Estimates for ideal, clean interfaces

formula, method, W_sep [J/m^2]
film of Pm3̄m BaMoO₃(100) on Fm3̄m Ir₂P(110), ML-r2SCAN+rVV10, 2.1